Machine-learning estimates, not calculations

diamond-cubic germanium, substitutional Be next to H at an interstitial site by estimated HSE06 hybrid DFT → complex binding energy for (Be_Ge-H_i)[−1] formed from Be_Ge[−2] + H_i[+1] (isolated defects minus complex) 1.12 eV